Machine-learning estimates, not calculations

With ML-predicted r2SCAN+rVV10, we obtain for PtGe2(010) (Pnnm) deposited on Ni3Sn4(001) (C2/m) a work of separation of 1.88 J/m2.

With ML-predicted r2SCAN+rVV10, we obtain for ScRh3(110) (Pm-3m) deposited on K(110) (Im-3m) a work of separation of 1.28 J/m2.

Calculations on FeAl6(100) (Cmcm) deposited on SrMg2As2(10-11) (P-3m1) with ML-predicted r2SCAN+rVV10 (remark: this method failed a lab check: work of separation) yield a work of separation of 0.87 J/m2.

Calculations on SrMnO3(100) (Pm-3m) deposited on NaMgF3(010) (Pnma) with ML-predicted r2SCAN+rVV10 yield a work of separation of 1.87 J/m2.

With ML-predicted r2SCAN+rVV10, we obtain for PrHg(111) (Pm-3m) deposited on Sr2ZnN2(001) (I4/mmm) (remark: this method failed a lab check: work of separation) a work of separation of 1.36 J/m2.

Calculations on MgSe(100) (Fm-3m) deposited on Cu3TaSe4(100) (P-43m) with ML-predicted r2SCAN+rVV10 yield a work of separation of 0.84 J/m2.

With ML-predicted r2SCAN+rVV10, we obtain for CoSi2(110) (Fm-3m) deposited on Nb3S4(10-10) (P63/m) a work of separation of 1.89 J/m2.

Calculations on P213 PtAl(110) on R-3m RbLuS2(0001) with ML-predicted r2SCAN+rVV10 (remark: this method failed a lab check: work of separation) yield a work of separation of 0.39 J/m2.

With ML-predicted r2SCAN+rVV10, we obtain for Ir2Si(010) (Pnma) deposited on Ir(100) (Fm-3m) a work of separation of 5.09 J/m2.

Calculations on Pd(100) (Fm-3m) deposited on LaInO3(100) (Pnma) with ML-predicted r2SCAN+rVV10 (remark: this method failed a lab check: work of separation) yield a work of separation of 1.75 J/m2.

With ML-predicted r2SCAN+rVV10, we obtain for RhTe(10-10) (P63/mmc) deposited on InGaO3(11-20) (P63/mmc) (remark: this method failed a lab check: work of separation) a work of separation of 0.58 J/m2.

Calculations on InTe(110) (Fm-3m) deposited on ScPt3(110) (Pm-3m) with ML-predicted r2SCAN+rVV10 yield a work of separation of 2.51 J/m2.